Neural-network predictions for known or invented materials (not first-principles results):

With ML-r2SCAN, we obtain for crystalline HfC on amorphous SiO2 (remark: a learned potential made the glass; this method failed a lab check) an effective work function of 4.30 eV.
With ML-r2SCAN+rVV10, we obtain for amorphous boron niobium oxide (Nb/(B+Nb) = 0.15) (remark: a learned potential made the glass) an elastic modulus (E) of 37.8 GPa.
Calculations on amorphous Ge-Zr-Ti-O (cation ratio Ge:Zr:Ti = 82:11:7) with ML-r2SCAN (remark: a learned potential made the glass) yield a static dielectric constant of 7.19.
With ML-PBEsol, we obtain for Ge1 N1 Sr3 [#221] a shear modulus of 30.4 GPa.
Calculations on Ca14 Ga43 Sr7 Tc2 Ti3 [#6] with ML-r2SCAN, quasi-harmonic to first order yield an average linear CTE at room temperature (r2SCAN) of 15.2 ppm/°C.
Calculations on Te vacancy in Ag2Ga2TeS3 [C2] (in the growth that favours it most) with ML-r2SCAN with HSE06 band edges (remark: further charges may be stable) yield a formation energy with the Fermi level at midgap of 1.86 eV.
With ML-r2SCAN with HSE06 band edges, we obtain for Ti substituting for Nb (Ti_{Nb}) in Ca2 La1 Nb1 O6 [#146] (remark: further charges may be stable) a (-/0) level relative to the valence band maximum of 1.23 eV.
With ML-r2SCAN+rVV10, we obtain for monolayer antimonene on Pt(111) an unrelaxed work of separation W_sep of 2.00 J/m2.
With ML-r2SCAN, we obtain for amorphous aluminum boron calcium silicon oxide (B/(Al+B+Ca+Si) = 0.32, Ca/(Al+B+Ca+Si) = 0.12, Si/(Al+B+Ca+Si) = 0.06) (remark: a learned potential made the glass) a static dielectric constant of 6.89.
Calculations on a neutral vacancy on the Ni sublattice (V_{Ni}) in C6 Ge1 Ni21 Ti3 Zr2 [#8] (Ni-rich conditions) with ML-r2SCAN yield an E_form of 0.65 eV.
With ML-r2SCAN+rVV10, we obtain for a (010)-oriented Ag2 Mg1 Se4 Si1 surface [#7] an ionization energy of 5.93 eV.
With ML-r2SCAN+rVV10, we obtain for amorphous Hf59Al26Zn15 oxide (remark: a learned potential made the glass) a formation energy of -3.37 eV/atom.
With ML-r2SCAN+rVV10 with HSE06 band edges, we obtain for the Sb2O3(100)/Pb(111) interface a barrier height ΦBn of 1.09 eV.
Calculations on YIr in contact with c-BN(110) with ML-r2SCAN yield an interfacial energy of 2.79 J/m2.
With ML-r2SCAN, we obtain for an amorphous SiO2/HfO2 stack with an oxide layer whose cations are 50% indium and 50% samarium at a combined areal density of 10.9×10¹⁴ cm⁻² (remark: a learned potential made the glass; this method failed a lab check; the HfO2 is largely crystalline) a threshold-voltage change (ΔVTH) of -0.321 V.
Calculations on a (11-20)-oriented Ir3 Y1 surface [#194] with ML-RPBE yield a ΔE_ads(OH) at the RPBE level of -0.99 eV.